Estimated by a model fitted to DFT

4H-SiC [P63mc], complex of a Sc atom occupying a C site and a Si atom occupying a C site by surrogate HSE06 => pair binding energy (Sc_C(-1) + Si_C(0) → Sc_C–Si_C(-1)) -0.03 eV
monoclinic HfO2, Sr substituting for Hf in the first coordination shell of an extra K atom between lattice sites by estimated HSE06 => binding energy (positive if they attract) (Sr_Hf(+1) + K_i(+1) → Sr_Hf–K_i(+2)) 0.15 eV
InGaZnO4 [P2/m], P on the In sublattice and the I_O substitutional defect side by side, an ordered alloy by ML-HSE06 => energy released by the reaction I_O(+1) + P_In(0) → I_O–P_In(+1) 0.83 eV
beta-Ga2O3 [C2/m], single O vacancy adjacent to B occupying one Ga site by ML-predicted HSE06 => binding energy, neutral complex from neutral partners 0.08 eV